Properties predicted by machine learning for possibly hypothetical materials:

At the ML-r²SCAN level, a neutral Ta vacancy in TaMnAlCoSi2 (space group Cmmm) (Ta-rich) shows a formation energy of 2.84 eV. According to ML-r²SCAN+U, a neutral Sr vacancy in Sr2SiO4 (space group Pnma) (Sr-rich) has a formation energy of 10.15 eV. According to ML-r²SCAN+U, a neutral vacancy on the oxygen sublattice (v<sub>O</sub>) in GeV<sub>2</sub>MoO<sub>10</sub> (space group P2<sub>1</sub>) (under oxygen-rich conditions) has a formation energy of 2.19 eV. According to ML-r²SCAN+rVV10, a neutral vacancy on the indium sublattice (VIn) in ordered In<sub>0.75</sub>Ga<sub>0.25</sub>P (space group P-43m) (under indium-rich conditions) has a formation energy of 4.54 eV. According to ML-r²SCAN, a neutral N vacancy in Ta3N2 (space group Immm) (N-rich) has a formation energy of 2.47 eV. At the ML-r²SCAN level, a neutral Sb vacancy in Ba4AlSbO8 (space group Cmmm) (Sb-rich) shows a formation energy of 9.72 eV. At the ML-r²SCAN+rVV10 level, a neutral vacancy on the tellurium sublattice (VTe) in ordered Mg<sub>0.75</sub>Zn<sub>0.25</sub>Te (space group P-43m) (under tellurium-rich conditions) shows a formation energy of 3.82 eV. According to ML-r²SCAN+U, a neutral vacancy on the molybdenum sublattice (VMo) in MoNa<sub>5</sub>O<sub>5</sub> (space group C2/m) (under molybdenum-rich conditions) has a formation energy of 5.38 eV. At the ML-r²SCAN level, a neutral Co vacancy in ErFeCo (space group Imma) (Co-rich) shows a formation energy of 1.78 eV. At the ML-r²SCAN level, a neutral vacancy on the phosphorus sublattice (VP) in RuTaP (space group P-62m) (under phosphorus-rich conditions) shows a formation energy of 2.37 eV. At the ML-r²SCAN level, a neutral vacancy on the oxygen sublattice (VO) in Ru<sub>3</sub>Ra<sub>2</sub>O<sub>8</sub> (space group C2/m) (under oxygen-rich conditions) shows a formation energy of 3.30 eV. According to ML-r²SCAN+rVV10, a neutral vacancy on the silver sublattice (VAg) in AlAgSbS<sub>4</sub> (space group Imma) (under silver-rich conditions) has a formation energy of 0.82 eV.